Formula  Space group  System  Functional  Remark  Transition level above valence band (+1/0) [eV]
Bi1 Se3 Si1  R-3  Br replacing Se  ML-HSE  further charges may be stable  1.29
CdTe (cadmium(II) telluride)  P21/c  Cd monovacancy  ML-r2SCAN+rVV10 with HSE06 band edges  further charges may be stable  0.11
copper technetium oxide Cu2TcO4  P-1  Zn replacing Cu  ML-HSE  further charges may be stable  1.19
aluminum rhodium oxide AlRhO3  C2/m  O monovacancy  ML-DD-RSH-CAM  further charges may be stable  1.51